Approximate values from a learned model for real and hypothetical materials (not calculations)

Calculations on Ba<sub>2</sub>MgS<sub>3</sub> [Pnma] with ML-r2SCAN with spin–orbit coupling yield a hole-band spin splitting of 0.00 meV.
Calculations on K2RbTaTe4 [P-1] with ML-r2SCAN with spin–orbit coupling yield a hole-band spin splitting of 0.00 meV.